Estimates, from a fitted model

For each compound: ML-estimated energy gap [eV]; ML-estimated volume per atom [Å³/atom]; ML-estimated bulk modulus [gigapascals]
C$_{0.96}$N$_{0.04}$ [Fd-3m]: 2.88, 7.57, 210
Ga$_{1.65}$Sn$_{0.35}$O$_3$: 4.55, 11.39, 160
BaAgLiGeSe4: 1.83, 26.1, 37
As$_{0.4}$P$_{0.6}$: 0.21, 20.6, 29
RbAs$_{1.8}$P$_{1.2}$PbO$_9$: 4.02, 14.62, 45
RuSi0.36Ge0.64: 0.21, 13.70, 190
Bi4 Ga1 Rb1 S8: 1.43, 26.1, 32
Cu2Mn0.06Fe0.94SnS4 [I-42m]: 1.41, 20.0, 72
Sn$_{0.92}$Ge$_{0.08}$Te: 0.25, 31.4, 38
Cu2Zn0.3Cd0.7SnS4: 1.38, 20.9, 67
SrAlSi$_{0.85}$Ge$_{0.15}$H: 0.61, 19.33, 48
Co1 F3 H3 N1: 4.06, 9.30, 32
Cd3 Co1 Cr1 P5: 0.40, 18.40, 90
Sr$_4$Sb$_3$S$_{7.9}$O$_{0.1}$Cl: 2.01, 26.0, 38
K2 Mn1 O2: 2.61, 18.06, 44
KV$_2$I$_{2.55}$Br$_{0.45}$O$_{13}$: 2.37, 15.46, 32
Sr3Sc2Pd2S2O5: 1.73, 15.70, 100
K2WMoO6: 1.16, 12.53, 180
B2 H2 Ni1 O3: 3.77, 8.93, 56
PbWO3.8N0.2 [I41/a]: 3.68, 15.11, 59
Li3 O8 Sm1 Ta2: 4.68, 11.42, 110
Al3 Cs3 Ge7 S20: 3.34, 25.8, 24
S3 Si2 Te1: 2.77, 26.9, 15
C16.2Ir1.8H10S2 [P21/c]: 2.65, 11.58, 14